| Crystal | Space group | System | Functional | Remark | Transition level ε(0/1−) measured from the VBM [eV] |
|---|---|---|---|---|---|
| monoclinic Ba2TiO4 | - | point defect v_Ti | ML-r2SCAN+rVV10 with HSE06 band edges | further charges may be stable | 2.67 |
| MgAl2SiP4 | I-4 | V on Mg's site | ML-r2SCAN+rVV10 with HSE06 band edges | further charges may be stable | 2.37 |